Estimates, from a fitted model

# ML-estimated elastic constant C12 [GPa]; ML-estimated modulus of rigidity [GPa]
MnSb3F17 11.2, 13.0
CaYF5 60, 41.8
CaNd 22.7, 12.8
Cu0.3Zn0.7 (space group Fm-3m) 74, 46.0
NaLa0.99Y0.01O2 62, 42.7
Cd2Si (space group Fm-3m) 42.1, 32.8
GdO 58, 82
SnRu 134, 66
PtNi4Cd 136, 66
Mg0.99Zn0.01O2H2 42.3, 37.5
Mg2Si0.02Ge0.98 21.9, 46.9
Sn0.4Ge3.6P2.65 33.0, 34.6
FeCo0.97Ir0.03Ni 163, 68
CsZnCl3 9.0, 6.9
Bi2Pb2O7 92, 55
FeNF6 5.2, 12.0
HfCoFe 116, 75
MnTlBr3 16.2, 9.5
Te3Sn 8.7, 12.7
Mn3Si2C 96, 106
BaNi4 72, 37.6
CsCrSe2 23.5, 25.0
Co3Al 152, 64
LaAu3 (space group Pm-3m) 80, 24.0
Xe0.85Ir0.15 6.0, 3.61
Mn2.43Fe0.47Ca0.12Al1.98Si2.92Ge0.08O12 110, 97
Ca0.95Ce0.05 (space group Im-3m) 15.6, 8.4
Na2.91Li0.09N 21.4, 10.7
Al1.98Ca0.12Fe0.47Mn2.187O12Si3W0.243 113, 95
BaNaH3 14.4, 21.9
V0.02Nb0.98C0.87 128, 183
PbMg0.92P0.08O3 98, 59